Estimated by a model fitted to DFT

When a rhombohedral YI3(0001)/tetragonal TeO2(110) junction is calculated with surrogate r2SCAN+rVV10, the work of separation is 0.2 J/m^2.

When a cubic Rh(111)/trigonal Ta2N(10-10) junction is calculated with surrogate r2SCAN+rVV10, the work of separation is 4.8 J/m^2.

We ran surrogate r2SCAN+rVV10 on a monoclinic CuAl(001)/tetragonal MgSiAs2(100) junction (remark: this method failed a lab check: work of separation) and found that its work of separation is 1.6 J/m^2.

We ran surrogate r2SCAN+rVV10 on a monoclinic Nb6C5(11-1)/tetragonal Cu2HgSiTe4(103) junction (remark: this method failed a lab check: work of separation) and found that its work of separation is 2.4 J/m^2.

We ran surrogate r2SCAN+rVV10 on an orthorhombic ZrGe(001)/cubic V3Ge(110) junction and found that its work of separation is 3.3 J/m^2.

When a cubic YPt2(111)/rhombohedral Ni3C(10-14) junction is calculated with surrogate r2SCAN+rVV10, the work of separation is 3.8 J/m^2.

We ran surrogate r2SCAN+rVV10 on Pm-3m NdCd(110) on F-43m BAs(110) (remark: this method failed a lab check: work of separation) and found that its work of separation is 2 J/m^2.

We ran surrogate r2SCAN+rVV10 on a monoclinic ZrO2(11-1)/orthorhombic Ge2ON2(110) junction and found that its work of separation is 1.5 J/m^2.